ML-r2SCAN meta-GGA predicts that a-Al2O3 with a crystalline TaC metal gate (remark: a learned potential made the glass; this method failed a lab check) has an effective work function of 3.8 eV.
ML-r²SCAN+rVV10 with HSE06 band edges predicts that Fm-3m HoTe(100) on Cmcm BaZnOS(010) (remark: this method failed a lab check; 4f levels left out) has an electron barrier of 0.2 eV.
ML-r2SCAN meta-GGA gives the (010) surface plane of ordered MgCr2SiAs3.875P0.125 in Cm, #8 a surface energy of 1.0 J/m2.
ML-r²SCAN with HSE06 band edges predicts that Si (100) covered by OsB2, with interfacial Ge (remark: this method failed a lab check) has an electron barrier of 0.5 eV.